# Learned estimates of DFT results for known or invented materials

* ZrVSi on AlSb(110): ML-DFT-r2SCAN interfacial energy γ 0.7 J m⁻²
* YLu₄BiO₁₀ [P1]: ML-DFT-r2SCAN total (electronic + ionic) dielectric constant 15
* Gd contact on 4H-SiC (0001): ML-r²SCAN with HSE06 band edges (remark: this method failed a lab check; 4f levels left out) electron Schottky barrier 1.1 eV
* NiB₃₆N₃₆ [P3m1]: ML-DFT-r2SCAN average LTC at 300 K excluding isotope scattering, from r2SCAN Boltzmann transport calculations 145 W m⁻¹ K⁻¹
* CaSc₁₄Te₇WO₄₆ [R3m]: ML-DFT-HSE06 (remark: without LO-TO splitting) maximum zone-center phonon frequency (no LO-TO splitting) 838 cm-1
* Ba (110)–SrF₂ (110) interface: ML-r²SCAN+rVV10 (remark: this method failed a lab check) interface separation energy 0.6 J m⁻²
* VNi₂Ga contact on ZnO (101̄0): ML-DFT-r2SCAN interfacial energy γ 1.0 J m⁻²
* Mg₃SeS₂ [P3̄m1], Liᵢ defect: an ML model of the study of a defect (r²SCAN+rVV10, against HSE06's band edges, with one trapped carrier's self-interaction removed) (remark: further charges may be stable) energy of formation of the defect with the Fermi energy at the gap centre, in the growth limit that favours it 0.4 eV